Surrogate-model predictions for known or invented materials (not simulated directly):

We ran ML-r2SCAN shifted to the HSE06 gap on Sc$_2$Ge$_2$O$_7$ (Fd-3m, #227) and found that its zero-frequency electronic refractive index is 1.99.